Surrogate-model predictions

Task: estimate the estimated HSE06 result for a B$_{Al}$-Si$_{Al}$ pair in theta-Al$_2$O$_3$ (remark: shallow levels aren't counted).
Answer: E(2+/+) - E$_{VBM}$ 0.11 eV

Task: estimate the ML-predicted HSE06 result for a B$_{Hf}$-Si$_{O}$ pair in baddeleyite-type HfO$_2$.
Answer: E$_b$ for B$_{Hf}^{-}$ + Si$_{O}^{2-}$ → (B$_{Hf}$–Si$_{O}$)$^{3-}$ (positive means attraction) 1.66 eV

Task: estimate the surrogate HSE06 result for a Te$_{O}$-Y$_{Si}$ pair in low quartz (SiO$_2$) (remark: shallow levels aren't counted).
Answer: E(4+/3+) - E$_{VBM}$ 0.04 eV

Q: What does estimated HSE06 give for a B$_{C}$-Mg$_{Si}$ pair in 3C-SiC (remark: shallow levels aren't counted)?
A: The E(2+/+) - E$_{VBM}$ is 0.1 eV.

Q: What does estimated HSE06 give for a F$_{O}$-Mo$_{Ge}$ pair in alpha-quartz GeO$_2$?
A: The E$_b$ for F$_{O}^{+}$ + Mo$_{Ge}^{+}$ → (F$_{O}$–Mo$_{Ge}$)$^{2+}$ (positive means attraction) is -0.36 eV.

Q: What does estimated HSE06 give for a F$_{O}$-C$_{i}$ pair in beta-Ga$_2$O$_3$ (space group C2/m)?
A: The E$_b$ for F$_{O}^{+}$ + C$_{i}^{2+}$ → (F$_{O}$–C$_{i}$)$^{3+}$ (positive means attraction) is -0.73 eV.

Task: estimate the ML-predicted HSE06 result for a Be$_{Zr}$-F$_{O}$ pair in monoclinic ZrO$_2$ (space group P2$_1$/c) (remark: shallow levels aren't counted).
Answer: E(+/-) - E$_{VBM}$ 1.18 eV

Task: estimate the surrogate HSE06 result for a F$_{N}$-B$_{i}$ pair in zincblende BN (remark: shallow levels aren't counted).
Answer: E(+/0) - E$_{VBM}$ 3.46 eV

Task: estimate the surrogate HSE06 result for a Cu$_{i}$-Na$_{i}$ pair in B4 ZnO.
Answer: E$_b$ for Cu$_{i}^{2+}$ + Na$_{i}^{+}$ → (Cu$_{i}$–Na$_{i}$)$^{3+}$ (positive means attraction) -0.81 eV

Q: What does surrogate HSE06 give for a C$_{O}$-Fe$_{i}$ pair in rhombohedral LaAlO$_3$ (space group R$\bar{3}$c) (remark: shallow levels aren't counted)?
A: The E(+/0) - E$_{VBM}$ is 3 eV.

Q: What does ML-HSE06 give for a Li$_{Sn}$-Zr$_{Sn}$ pair in cassiterite (SnO$_2$)?
A: The E$_b$ for Li$_{Sn}^{-}$ + Zr$_{Sn}^{0}$ → (Li$_{Sn}$–Zr$_{Sn}$)$^{-}$ (positive means attraction) is 0.72 eV.

Task: estimate the ML-HSE06 result for a Mg$_{Al}$-Cl$_{i}$ pair in wurtzite AlN (space group P6$_3$mc).
Answer: E$_b$ for Mg$_{Al}^{-}$ + Cl$_{i}^{+}$ → (Mg$_{Al}$–Cl$_{i}$)$^{0}$ (positive means attraction) 1.12 eV

Task: estimate the estimated HSE06 result for interstitial Ni next to interstitial vanadium (V, which isn't a vacancy) in diamond cubic Si (space group Fd-3m).
Answer: E$_b$ for Ni$_{i}^{0}$ + vanadium$_{i}^{2+}$ → (Ni$_{i}$–vanadium$_{i}$)$^{2+}$ (positive means attraction) 0.19 eV

Task: estimate the estimated HSE06 result for P on O's site next to Se on O's site in cubic Y2O3 (space group Ia-3).
Answer: E$_b$ for P$_{O}^{+}$ + Se$_{O}^{0}$ → (P$_{O}$–Se$_{O}$)$^{+}$ (positive means attraction) 1.24 eV

Q: What does ML-HSE06 give for a N$_{S}$-Vac$_{S}$ pair in zincblende ZnS?
A: The E$_b$ for N$_{S}^{-}$ + Vac$_{S}^{0}$ → (N$_{S}$–Vac$_{S}$)$^{-}$ (positive means attraction) is 0.25 eV.

Task: estimate the ML-predicted HSE06 result for a Nb$_{Si}$-O$_{i}$ pair in beta-Si$_3$N$_4$ (space group P6$_3$/m) (remark: shallow levels aren't counted).
Answer: E(-/2-) - E$_{VBM}$ 4.62 eV